| Compound | Symmetry | Method | Shear modulus [GPa] |
|---|---|---|---|
| tetragonal Cr4 Si7 | I4/mmm | ML-DFT (r2SCAN) | 181 |
| monoclinic K1 Nb1 Se14 W6 | P2 | ML-r2SCAN+rVV10 | 22.2 |
| rhombohedral Fe9 Th1 Ti2 | R$\bar{3}$m | ML-DFT (r2SCAN) | 76 |
| MnAu4Mg3 | I4/mmm | ML-DFT (r2SCAN) | 32.3 |
| trigonal As2 Cu1 Sm1 Zn1 | P3m1 | ML-r2SCAN+U | 36.2 |
| monoclinic magnesium metavanadate | C2/m | ML-r2SCAN+D4 | 45.5 |
| orthorhombic Co2 Ga1 La6 | Immm | ML-DFT (r2SCAN) | 15.2 |
| Cu19Si3P3S16 | P-1 | ML-DFT (r2SCAN) | 31.8 |
| tetragonal Cu2 Ge4 Mg1 Ti1 | P4mm | ML-DFT (r2SCAN) | 49.0 |
| hexagonal Ca3 In3 Ir2 Os1 | P$\bar{6}$2m | ML-DFT (r2SCAN) | 34.1 |
| tetragonal Si10 Ta1 V2 W2 | I4/mmm | ML-DFT (r2SCAN) | 181 |
| monoclinic Rb2 Se5 | C2/m | ML-r2SCAN+rVV10 | 9.7 |
| orthorhombic Al2 Ca3 Cu9 | Immm | ML-r2SCAN+rVV10 | 34.5 |
| Li3FeV4O12 | C2 | ML-r2SCAN+U | 35.6 |
| monoclinic Bi4 Hf2 O14 S4 Zr11 | Cm | ML-DFT (r2SCAN) | 55 |
| trigonal Co1 Fe1 Sn1 | P$\bar{3}$m1 | ML-DFT (r2SCAN) | 48.5 |
| rhombohedral Mn1 Ru1 S3 | R$\bar{3}$c | ML-DFT (PBEsol) | 68 |
| trigonal C1 Sc1 Se1 Y1 | P$\bar{3}$m1 | ML-DFT (r2SCAN) | 79 |
| orthorhombic Cu3 Fe3 O12 Ti4 | Aea2 | ML-r2SCAN+U | 51 |
| triclinic Al15 B2 Ga5 | P1 | ML-DFT (PBEsol) | 31.7 |
| rhombohedral Ba1 La1 Li1 Mo1 O6 | R3 | ML-DFT (r2SCAN) | 42.7 |
| trigonal Fe4 Ge6 Pt2 Tc3 Zr1 | P3m1 | ML-DFT (r2SCAN) | 63 |
| trigonal Br2 Hf1 Mg1 Te2 | P$\bar{3}$m1 | ML-DFT (r2SCAN) | 10.6 |
| LaSn4Si2 | I4/mmm | ML-DFT (PBEsol) | 22.9 |